SnOsS4 [I41/a] / ML-r2SCAN+rVV10 / ρ: 6.0 g/cc
interface of InAs$_{1-x}$Sb$_{x}$ (x = 0.25) with AlAs$_{1-x}$Sb$_{x}$ (x = 0.5) on a (001) GaP$_{0.25}$Sb$_{0.75}$ substrate / ML-HSE06+SOC / estimated band gap E$_{g}$ of AlAs$_{0.5}$Sb$_{0.5}$: 1.5 eV